## ZnHfN [P1], (101) surface
ML-DFT-r2SCAN results
workfunction: 3.55 eV

## W3N5 [Cm]
ML-DFT-r2SCAN results
predicted energy band gap: 0.00 eV

## a-Si24.5La6.9Ti3.1O65.5
ML-DFT-r2SCAN results
remark: a learned potential made the glass
predicted Eg (with band tails): 3.62 eV

## La2K2O2SeS [P4mm]
ML-DFT-r2SCAN results
static relative permittivity: 14.8

## CaGe/Ga2AsP(110) Schottky junction
ML-DFT-r2SCAN results
interface energy per unit area: -0.14 J/m²

## La(0001) (P6_3/mmc)/W(111) (Im-3m) stack, lattice match 4
ML-r2SCAN+rVV10 results
remark: this method failed a lab check
work of interfacial separation: 3.35 J/m²

## Au(110)/monolayer BiOBr
ML-r2SCAN+rVV10 results
ideal work of separation (unrelaxed): 0.45 J/m²

## K2SbCl7 [Fm-3m]
ML-r2SCAN+rVV10 results
effective mass of electrons: 0.49 m_0